Approximate values from a learned model for known or invented materials (not simulated directly):

[ML-r2SCAN meta-GGA] MnSc [Cmmm, #65]: smallest principal Drude plasma energy ħω_p = 2.01 eV
[ML-r2SCAN+rVV10] HfZrBiSb [P63/mmc]: smallest principal Drude plasma energy ħω_p = 2.18 eV
[ML-r2SCAN meta-GGA] MgTi15V25GaCu [C2/m, #12]: smallest principal Drude plasma energy ħω_p = 1.62 eV
[ML-r2SCAN meta-GGA] W4ZnSnC2 [P-6m2]: smallest principal Drude plasma energy ħω_p = 2.68 eV
[ML-r2SCAN meta-GGA] Ca4In2Al [R-3m]: smallest principal Drude plasma energy ħω_p = 2.41 eV
[ML-r2SCAN meta-GGA] Sr3Cu4Ge2Au10 [R3m]: smallest principal Drude plasma energy ħω_p = 3.20 eV
[ML-r2SCAN meta-GGA] Ta6AlV11W3 [Immm, #71]: smallest principal Drude plasma energy ħω_p = 2.74 eV
[ML-r2SCAN meta-GGA] Hf12SnAl3 [P4/mmm, #123]: smallest principal Drude plasma energy ħω_p = 2.87 eV
[ML-r2SCAN meta-GGA] Mo3Al2 [C2/c]: smallest principal Drude plasma energy ħω_p = 2.46 eV
[ML-r2SCAN meta-GGA] Pd2In5 [R-3m]: smallest principal Drude plasma energy ħω_p = 5.61 eV
[ML-r2SCAN meta-GGA] Ca2Ag4Pd3Al [P-4m2, #115]: smallest principal Drude plasma energy ħω_p = 4.37 eV
[ML-r2SCAN meta-GGA] Zr2Cu3Al [Fmmm]: smallest principal Drude plasma energy ħω_p = 3.46 eV